Machine-learned estimates follow: all values approximate what the named method would give, and none is a calculation or measurement. Some random noise has been added.

Note that the ML-estimated HSE06 overall binding energy for a cluster of two Zn substituted next to a vacancy in Si (Fd-3m) (remark: all defects neutral) is 3.6 eV.
According to ML-estimated HSE06, the total vacancy-dopant binding energy for a vacancy decorated with one Ga and two Sb on adjacent substitutional sites in germanium (remark: all defects neutral) equals about 3.7 eV.
If you need the attachment energy (one extra neutral interstitial joining a neutral cluster, positive if bound) for interstitial Pt trapped by a vacancy whose nearest neighbours include four Al in germanium, ML-estimated HSE06 gives about 3.9 eV.
We consider a complex of a single Bi atom replacing Si and the Co interstitial at nearest-neighbour separation in SiGe, ordered as zinc blende (the real alloy is random), for which the ML-estimated HSE06 defect-pair binding energy (all species neutral, positive for attraction) is about 0.57 eV.
ML-estimated HSE06 puts the binding energy (separated minus paired, all defects neutral) for Sb on the Ge sublattice and one B atom in place of a host Ge atom on neighbouring sites in SiGe, ordered as zinc blende (the real alloy is random) at 1.0 eV.
Within ML-estimated HSE06, the capture energy (drop in energy on adding one neutral interstitial to the neutral cluster) for an extra Zr atom between lattice sites added to the vacancy-centred Se3V cluster in germanium comes to 2.4 eV.
The ML-estimated HSE06 data give the pair binding energy (energy of the isolated neutral defects minus that of the neutral pair) for Na substituting for Ge with a substitutional W atom as its nearest neighbour in Ge as 1.9 eV.
The complex binding energy (sum of the two neutral formation energies minus that of the neutral pair) for the nearest-neighbour pair of one Sc atom in an interstitial position and Pd at a site normally held by Si in SiGe, ordered as zinc blende (the real alloy is random), according to ML-estimated HSE06, is 1.9 eV.
Property: neutral-state binding energy; system: the first-neighbour pair formed by the Al interstitial and Bi on the Ge sublattice in Ge; ML-estimated HSE06 value: 0.1 eV.
Result for the dopant-decorated vacancy MgSb3V in silicon, ML-estimated HSE06 level, cluster binding energy (isolated neutral vacancy and dopants minus the neutral cluster): about 6.61 eV.
[ML-estimated HSE06] The pair binding energy for a defect pair in SiGe, ordered as zinc blende (the real alloy is random) with the vanadium-on-Ge substitution next to the Si vacancy (remark: all defects neutral) is 2.7 eV.
Using ML-estimated HSE06, we find that the neutral complex binding energy for an interstitial Ag atom adjacent to the Na_i defect in silicon is 0.4 eV.
Based on ML-estimated HSE06, the neutral-pair binding energy (positive when the pair is more stable than its separate neutral parts) for the nearest-neighbour configuration of the In-on-Si substitution and Hf substituting for Ge in SiGe, ordered as zinc blende (the real alloy is random) is estimated at about -0.2 eV.
For the Hf_i defect with Co at a site normally held by Ge as its nearest neighbour in Ge (remark: all defects neutral), we find the ML-estimated HSE06 defect-pair binding energy to be 2.42 eV.
ML-estimated HSE06 pair binding energy for a pair of adjacent defects in germanium comprising P on the Ge sublattice and Zn substituting for Ge (remark: all defects neutral): about 1.54 eV.
The ML-estimated HSE06 neutral-pair binding energy for Sc substituting for Si immediately neighbouring a single Fe atom replacing Si in SiGe, ordered as zinc blende (the real alloy is random) is 0.47 eV.
System: a pair of adjacent defects in SiGe, ordered as zinc blende (the real alloy is random) comprising one vanadium atom in place of a host Si atom and Nb at an interstitial site; functional: ML-estimated HSE06; binding energy (cost of moving the two defects far apart, all species neutral): 1.84 eV.
With ML-estimated HSE06, the neutral-pair binding energy (positive when the pair is more stable than its separate neutral parts) for the Al interstitial with one Au atom in place of a host Ge atom as its nearest neighbour in SiGe (F-43m) is about 2.28 eV.
